Estimates for ideal, clean interfaces

## tetragonal Sn(100) deposited on cubic HgPo(110)
ML-r2SCAN+rVV10 results
work of separation: 0.96 J/m²

## hexagonal Ru(0001) deposited on hexagonal ZrNi$_{3}$(0001)
ML-r2SCAN+rVV10 results
work of separation: 5.16 J/m²